Output of a DFT surrogate for known or invented materials (not calculations)

## Y$_{3}$Si$_{5}$ on ZnO(10$\bar{1}$0)
ML-r²SCAN with HSE06 band edges results
remark: this method failed a lab check
Schottky barrier Φ$_{n}$: -0.4 eV

## junction between ZnS$_{0.875}$Se$_{0.125}$ and Al$_{0.6875}$Ga$_{0.3125}$As$_{0.6875}$P$_{0.3125}$, (001) orientation, at the in-plane lattice constant of In$_{0.3125}$Al$_{0.6875}$P
ML-HSE06 with spin–orbit coupling results
remark: this method failed a lab check
conduction band step from the first layer to the second layer: 0.1 eV

## F$_{6}$RaRe (R$\bar{3}$m)
ML-PBEsol results
heat of formation: -2.8 eV/atom

## F$_{6}$OsSr$_{2}$ (Fm$\bar{3}$m)
ML-r2SCAN results
estimated E$_{g}$: 2.4 eV

## Ag$_{2}$SiS$_{3}$(10$\bar{1}$) (P2$_{1}$/c) contacted by PdSi(111) (Pnma)
ML-r²SCAN+rVV10 with HSE06 band edges results
remark: this method failed a lab check
Schottky barrier Φ$_{n}$: 1.3 eV

## La$_{2}$O$_{3}$(01$\bar{1}$1) (P$\bar{3}$m1) contacted by WSi$_{2}$(110) (I4/mmm)
ML-r²SCAN+rVV10 with HSE06 band edges results
remark: this method failed a lab check
Schottky barrier Φ$_{n}$: 2.0 eV

## Fe$_{3}$MnTi$_{2}$ (I4/mmm), Va$_{Fe}^{×}$, Fe-rich
ML-r2SCAN results
formation enthalpy: 1.8 eV

## FeIn2Te4 (Pmn21), (010) surface, from the bulk band edges
ML-r2SCAN results
ionisation energy: 4.9 eV

## CdS0.9375Te0.0625/GaSb on InP(110)
ML-HSE06 with spin–orbit coupling results
remark: this method failed a lab check
valence band step from the second layer to the first layer: -2.0 eV

## Ag on AlGaN2(10-10)
ML-r2SCAN results
interface energy: 2.1 J/m^2

## TiN(001)–MgCO$_{3}$(10$\bar{1}$4) interface
ML-r²SCAN+rVV10 with HSE06 band edges results
Schottky barrier Φ$_{n}$: 1.4 eV

## junction between Al$_{0.875}$Ga$_{0.125}$As and AlP$_{0.8125}$Sb$_{0.1875}$, (110) orientation, at the in-plane lattice constant of GaAs
ML-HSE06 with spin–orbit coupling results
remark: this method failed a lab check
valence band step from the second layer to the first layer: 0.0 eV

## junction between In$_{0.3125}$Al$_{0.6875}$As$_{0.6875}$P$_{0.3125}$ and In$_{0.75}$Al$_{0.25}$As$_{0.5625}$Sb$_{0.4375}$, (001) orientation, at the in-plane lattice constant of InP
ML-HSE06 with spin–orbit coupling results
remark: this method failed a lab check
valence band step from the second layer to the first layer: -0.8 eV

## Bi$_{2}$MgO$_{6}$Sn (R$\bar{3}$)
ML-r2SCAN results
remark: without LO-TO splitting
highest optical phonon frequency at Γ: 641 1/cm

## (11$\bar{2}$0)-oriented EuMo$_{2}$O$_{6}$ surface (R3m)
ML-r2SCAN results
surface energy: 1.0 J/m^2

## (110)-oriented FeNbO$_{4}$ surface (P$\bar{4}$2$_{1}$m)
ML-r2SCAN results
ionisation energy: 7.3 eV